At the ML-HSE06 + spin-orbit coupling level, Al<sub>0.125</sub>Ga<sub>0.875</sub>As<sub>0.125</sub>Sb<sub>0.875</sub>/AlSb grown on In<sub>0.8125</sub>Al<sub>0.1875</sub>As(001) (remark: this method failed a lab check) shows a valence band lineup (Al<sub>0.125</sub>Ga<sub>0.875</sub>As<sub>0.125</sub>Sb<sub>0.875</sub> measured from AlSb) of 0.3 eV.
At the ML-HSE06 + spin-orbit coupling level, AlAs0.4375Sb0.5625/In0.375Al0.4375Ga0.1875P on ZnSe(001) (remark: this method failed a lab check) shows a valence band lineup (AlAs<sub>0.4375</sub>Sb<sub>0.5625</sub> measured from In<sub>0.375</sub>Al<sub>0.4375</sub>Ga<sub>0.1875</sub>P) of 1.0 eV.
At the ML-HSE06 + spin-orbit coupling level, SiSn (12.5% Sn)/GeSn (6.25% Sn) grown on Si<sub>0.5</sub>Ge<sub>0.5</sub>(110) (remark: this method failed a lab check) shows a valence band lineup (Si<sub>0.875</sub>Sn<sub>0.125</sub> measured from Ge<sub>0.9375</sub>Sn<sub>0.0625</sub>) of -0.7 eV.
According to ML-HSE06 + spin-orbit coupling, In0.625Ga0.375As0.5P0.5/Al0.0625Ga0.9375As0.1875Sb0.8125 on InP(001) (remark: this method failed a lab check) has a valence band lineup (In<sub>0.625</sub>Ga<sub>0.375</sub>As<sub>0.5</sub>P<sub>0.5</sub> measured from Al<sub>0.0625</sub>Ga<sub>0.9375</sub>As<sub>0.1875</sub>Sb<sub>0.8125</sub>) of -0.8 eV.
According to ML-HSE06 + spin-orbit coupling, AlAsP (25% P)/Ge grown on Ge(001) (remark: this method failed a lab check) has a valence band lineup (AlAs<sub>0.75</sub>P<sub>0.25</sub> measured from Ge) of -1.3 eV.
According to ML-HSE06 + spin-orbit coupling, MgSSe (18.75% Se)/AlAs grown on InP(001) (remark: this method failed a lab check) has a valence band lineup (MgS<sub>0.8125</sub>Se<sub>0.1875</sub> measured from AlAs) of -1.9 eV.
At the ML-HSE06 + spin-orbit coupling level, SiGe (96.875% Ge)/SiGe (56.25% Ge) grown on GaAs(001) (remark: this method failed a lab check) shows a valence band lineup (Si<sub>0.03125</sub>Ge<sub>0.96875</sub> measured from Si<sub>0.4375</sub>Ge<sub>0.5625</sub>) of 0.3 eV.
At the ML-HSE06 + spin-orbit coupling level, Si0.09375Ge0.90625/In0.5625Al0.4375As0.375P0.625 on Si(001) (remark: this method failed a lab check) shows a valence band lineup (Si<sub>0.09375</sub>Ge<sub>0.90625</sub> measured from In<sub>0.5625</sub>Al<sub>0.4375</sub>As<sub>0.375</sub>P<sub>0.625</sub>) of 0.9 eV.